crystal  symmetry  case  functional  remark  result
a-Al₀.₇Sn₀.₃O₁.₂N₀.₃/4H-SiC gate stack  -  -  ML-r²SCAN with hybrid band edges  a learned potential made the glass; this method failed a lab check  electron injection barrier -0.8 eV
Ti₂NbPtN  P4/mmm  (0 0 1) surface plane  ML-r2SCAN  -  workfunction 3.5 eV
Zr5C4O  R-3m  (0001) surface  ML-r2SCAN  -  r2SCAN-calculated hydrogen adsorption energy ΔE_H -1.3 eV
MgHg₄Te₅  I4̄  -  ML-r²SCANh  -  static ε_r 18